P63mc CdSe(10-10) on R-3m Ba2PCl(10-14) by ML-r²SCAN+rVV10 with HSE06 band edges => valence offset (film less substrate) -0.74 eV
Ca2Y3Pd9Pt6 [Pm] by ML-r2SCAN (remark: without LO-TO splitting) => top optical phonon 246 cm⁻¹
1L h-BN supported on IrTe2 by ML-r²SCAN+rVV10 => unrelaxed work of separation 0.25 J/m²
ThZrO4 [P2/c], at 300 K by ML-r2SCAN => isotopically pure lattice thermal conductivity 7.2 W/(m K)
Fm-3m CaS(100) on Ia-3 Ho2O3(110) by ML-r²SCAN+rVV10 with HSE06 band edges (remark: 4f levels left out) => valence offset (film less substrate) 1.57 eV
CuAu (101) coating on orthorhombic perovskite-type LaScO3 (001) by ML-r²SCAN+rVV10 (remark: this method failed a lab check) => work of separation 1.11 J/m²
IrPd2Pb6 [I4/mcm] by ML-r2SCAN => energy of formation -0.09 eV per atom
Pm-3m FeCo(110) on Pm-3m KZnF3(100), fit 2 by ML-r²SCAN+rVV10 with HSE06 band edges (remark: this method failed a lab check) => electron barrier 2.72 eV
amorphous arsenic-tellurium-sulfur (17 at.% As, 69 at.% Te and 14 at.% S) by ML-r²SCAN with HSE06's shift (remark: a learned potential made the glass; this method failed a lab check) => predicted Tauc gap 0.61 eV
Pt [Fm-3m], dilute Au solute by ML-r2SCAN => heat of solution from its element 0.22 eV
tetragonal GeO2 (110) covered by cubic ZrRh3 (110) by ML-r²SCAN+rVV10 with HSE06 band edges (remark: this method failed a lab check) => electron barrier 0.51 eV
HfSrAg [Pnma] by ML-r2SCAN => resistivity at 300 K 82 μΩ cm